Q: What does an ML model of a dielectric-dependent hybrid + SOC give for the NaTa0.25Nb0.75O3/PbHf0.25Ti0.75O3 heterojunction (substrate: PbSn0.5Ti0.5O3(001)) (remark: this method failed a lab check)?
A: The electron barrier from the first layer into the second is 0.12 eV.

Task: estimate the ML model of a dielectric-dependent hybrid + SOC result for the NaTaO3/KTaO3 heterojunction (substrate: PbSnO3(001)) (remark: this method failed a lab check).
Answer: electron barrier from the first layer into the second -0.29 eV

Task: estimate the ML model of a dielectric-dependent hybrid + SOC result for LaAl0.25In0.75O3/KNbO3 on SrTiO3(001) (remark: this method failed a lab check).
Answer: electron barrier from the first layer into the second -2.74 eV

Task: estimate the ML model of a dielectric-dependent hybrid + SOC result for the PbSn0.75Ti0.25O3/KTaO3 heterojunction (substrate: GdGaO3(001)) (remark: this method failed a lab check).
Answer: electron barrier from the first layer into the second -0.39 eV

Q: What does an ML model of a dielectric-dependent hybrid + SOC give for the LaAl0.25Y0.75O3/BaSnO3 heterojunction (substrate: KNbO3(001)) (remark: this method failed a lab check)?
A: The electron barrier from the first layer into the second is -3.79 eV.

Q: What does an ML model of a dielectric-dependent hybrid + SOC give for PbHfO3/KTaO3 on PbHfO3(001) (remark: this method failed a lab check)?
A: The electron barrier from the first layer into the second is -0.62 eV.

Q: What does an ML model of a dielectric-dependent hybrid + SOC give for the Ba0.5Ca0.5Hf0.25Ti0.75O3/SrSnO3 heterojunction (substrate: Ba0.5Pb0.5Hf0.25Sn0.75O3(001)) (remark: this method failed a lab check)?
A: The electron barrier from the first layer into the second is -0.12 eV.

Task: estimate the ML model of a dielectric-dependent hybrid + SOC result for the KNb0.75Sb0.25O3/KNbO3 heterojunction (substrate: LaScO3(001)) (remark: this method failed a lab check).
Answer: electron barrier from the first layer into the second -0.07 eV

Task: estimate the ML model of a dielectric-dependent hybrid + SOC result for the KTa0.5Nb0.5O3/BaHf0.75Sn0.25O3 heterojunction (substrate: Ba0.5Pb0.5TiO3(001)) (remark: this method failed a lab check).
Answer: electron barrier from the first layer into the second 2.77 eV

Q: What does an ML model of a dielectric-dependent hybrid + SOC give for the BaZr0.75Hf0.25O3/Y0.5Bi0.5ScO3 heterojunction (substrate: SrTiO3(001)) (remark: this method failed a lab check)?
A: The electron barrier from the first layer into the second is 0.30 eV.

Task: estimate the ML model of a dielectric-dependent hybrid + SOC result for the PbHfO3/KTaO3 heterojunction (substrate: Ba0.5Pb0.5TiO3(001)) (remark: this method failed a lab check).
Answer: electron barrier from the first layer into the second -0.26 eV

Task: estimate the ML model of a dielectric-dependent hybrid + SOC result for BaZrO3/LaAl0.5Y0.5O3 on La0.5Y0.5Al0.25Sc0.75O3(001) (remark: this method failed a lab check).
Answer: electron barrier from the first layer into the second 1.95 eV